crystal & space group & method & modulus of rigidity (G) [GPa] \\
\hline
Sc4Ga2O9 & P21/c & ML-r2SCAN & 71 \\